| Compound | Symmetry | Theory | Average volume per atom [Å^3/atom] |
|---|---|---|---|
| Mg3Ga6Fe2 | No. 107 | ML-r²SCAN | 17 |
| Y2Ta6Zr | No. 191 | ML-r²SCAN | 21 |
| NaSrSc2F8 | No. 47 | ML-r²SCAN | 13 |
| Er6Ge2SiSe3 | No. 12 | ML-r²SCAN | 24 |
| Ca4B6O13 | P3 | ML-HSE | 11 |
| CaHg2As2 | P-3m1 | ML-r²SCAN | 25 |
| Hf3AsN | C2/m | ML-r2SCAN+rVV10 | 16 |
| VW3 | No. 166 | ML-r²SCAN | 15 |